crystal & symmetry & system & functional & result \\
\hline
Lu$_{2}$Se$_{2}$S & C2/m & - & ML-r2SCAN & average linear thermal expansion coefficient at 300 K 10.3 ppm/°C \\
Na2LiTa5B3TeC16 & R-3m & (10-14) surface & ML-PBEsol & work function Φ 4.25 eV \\